According to ML-r2SCAN, Cd₂As₂O₇ (cadmium pyroarsenate) [P1̄] has a mean lattice thermal conductivity with one isotope of each element at 300 K by the Boltzmann equation in r2SCAN of 1.70 W/(m K).
At the ML-r2SCAN+U level, CaCuSe4O10 [P-1] (at 300 K) shows an isotopically pure lattice thermal conductivity of 1.61 W/(m K).
According to ML-r2SCAN, BaAlSiN₃ [P2₁] has a mean lattice thermal conductivity with one isotope of each element at 300 K by the Boltzmann equation in r2SCAN of 15.1 W/(m K).
According to ML-r2SCAN+U, GdIn₃Fe₄F₂₄ [P1̄] (for T = 300 K) has an isotopically pure lattice thermal conductivity of 1.61 W/(m K).
At the ML-r2SCAN+rVV10 level, Ba₃InSb₃ [Cmce] (for T = 300 K) shows an isotopically pure lattice thermal conductivity of 1.00 W/(m K).
At the ML-r2SCAN+rVV10 level, K₈FeCoTe₆ [P1̄] (temperature: 300) shows a mean lattice thermal conductivity with one isotope of each element at 300 K by the Boltzmann equation in r2SCAN of 0.51 W/(m K).
At the ML-r2SCAN+rVV10 level, TiZr11S24 [P-31m] (temperature: 300) shows a mean lattice thermal conductivity with one isotope of each element at 300 K by the Boltzmann equation in r2SCAN of 3.9 W/(m K).
According to ML-r2SCAN+rVV10, HgTeH₂S₂Cl₃ [P1̄] (for T = 300 K) has an isotopically pure lattice thermal conductivity of 0.66 W/(m K).
According to ML-r2SCAN+rVV10, SnSeS [P2₁2₁2₁] has a mean lattice thermal conductivity with one isotope of each element at 300 K by the Boltzmann equation in r2SCAN of 2.25 W/(m K).
According to ML-r2SCAN, La₄NiSi₃O₁₃ [P1] has a mean lattice thermal conductivity with one isotope of each element at 300 K by the Boltzmann equation in r2SCAN of 1.49 W/(m K).
According to ML-r2SCAN+U, Ta₈Mn₇CrO₂₄ [I4/mmm] (for T = 300 K) has an isotopically pure lattice thermal conductivity of 4.6 W/(m K).
According to ML-r2SCAN, Mg₆Mn₃WS₈N₁₃ [I4/mcm] (for T = 300 K) has an isotopically pure lattice thermal conductivity of 7.2 W/(m K).